Estimates, from a fitted model

Columns: ML-estimated volume per atom [Å³ per atom]; ML-estimated Debye temperature [kelvin]
Sn₄Rh₀.₅Ir₀.₅ (space group No. 142), 22.6 247
O₆H₄YbBr, 11.05 310
K₂CoW₂S₈, 24.3 192
Cs₀.₉₆Tl₀.₀₄Ce₂Br₇, 35.1 138
GdZnB₅O₁₀, 9.07 673
Bi₀.₇₉La₀.₂₁FeO₃, 12.67 359
BaZrCl₆, 27.8 194
C₁₂Cl₁₀O, 17.80 192
NdSc₆Al₃OF₂₈, 14.09 477
KN₃O₄ (potassium dinitramide), 14.37 234
HfTl2CaS4, 24.7 208
Gd2Si4Rh5, 15.99 377
Na₂B₄CO₉, 10.77 489
ZnAs₄ (space group No. 92), 22.3 277
Ag₆As₄S₉, 21.0 181
Sr2Cr2H6SeO13, 11.42 337
Na2Cu5Ir4O14, 10.82 360
PtH₆C₂F₂, 9.76 221
Ag3Na3Nb8Cr5O35, 13.05 414
O₁₄H₂₀N₆NiS₄, 8.92 366
Cs₂GaAgF₆ (space group No. 164), 17.83 222
FeV2HGe2O9, 10.84 512
NaSr₂SnH₂O₅F, 12.95 374
SrTiOF₄, 13.33 362